At the ML-r2SCAN+rVV10 shifted to the HSE06 gap level, Na₂NbSe₃ in P1̄ shows a n(589 nm) of 2.93.
At the ML-r2SCAN+U shifted to the HSE06 gap level, CaV2O(AsO4)2 in Pnma shows a n(589 nm) of 2.03.